According to ML-r²SCAN, tetragonal GaMoRu$_{2}$ (space group P4/mmm, no. 123) has a modulus of rigidity of 118 GPa.
According to ML-r²SCAN, orthorhombic BMoTa (space group Cmcm, no. 63) has a ħω_p (r²SCAN) of 4.6 eV.
At the ML-r2SCAN with HSE06's shift level, a-Ag$_{0.16}$Te$_{0.84}$ (remark: a learned potential made the glass; this method failed a lab check) shows an estimated Tauc-plot optical bandgap of 0.3 eV.
According to ML-r²SCAN, rhombohedral Bi$_{3}$InO$_{6}$ (space group R$\bar{3}$, no. 148) has a formation energy from the elements of -1.4 eV atom⁻¹.
At the ML-r2SCAN+rVV10 level, tetragonal MoSi$_{2}$(110) on an orthorhombic Sr$_{2}$Si(100) substrate (remark: this method failed a lab check) shows a work of interfacial separation of 1.3 J/m².
At the ML-r²SCAN level, tetragonal Au$_{2}$BaCa$_{4}$O$_{8}$ (space group I4/mmm, no. 139) shows a hole effective mass m$_{h}$* of 1.7 m_0.
At the ML-r²SCAN level, tetragonal Ca$_{4}$Ga$_{8}$Ni$_{4}$Pt$_{3}$Rh (space group P4bm, no. 100) shows a plasma energy ħω_p of 4.1 eV.
According to ML-r2SCAN+rVV10 with HSE06 band edges, As-site C in hexagonal indium monoarsenide (space group P6$_{3}$mc, no. 186) (at the chemical potential limit most favorable to the defect) (remark: further charges may be stable) has an energy of defect formation with the Fermi level at the gap centre of 2.6 eV.
According to ML-r2SCAN+rVV10 with HSE06 band edges, tetragonal CuAl$_{2}$(101) on top of cubic CaO(100), coincidence cell 2 (remark: this method failed a lab check) has an n-type barrier height of 1.7 eV.
According to ML-r²SCAN, Sr2HfTaO6 (space group Fm-3m) has a modulus of rigidity of 92 GPa.
At the ML-r2SCAN+rVV10 level, a-In$_{0.24}$Ge$_{0.37}$Te$_{0.23}$S$_{0.16}$ (remark: a learned potential made the glass) shows a ΔE$_{form}$ of -0.1 eV atom⁻¹.
According to ML-r²SCAN, the (111) surface of Ba6Na4Ta3Ti2P13 (space group P-1) has an ionization energy of 3.5 eV.